Surrogate-model predictions

Task: estimate the ML-predicted r²SCAN+rVV10 result for cubic Cu(110) deposited on cubic CuCl(111)A (remark: this method failed a lab check: work of separation).
Answer: work of separation 0.61 J/m²

Q: What does ML-predicted r²SCAN+rVV10 give for orthorhombic YGe(010) deposited on cubic ScPd3(110)?
A: The work of separation is 3.46 J/m².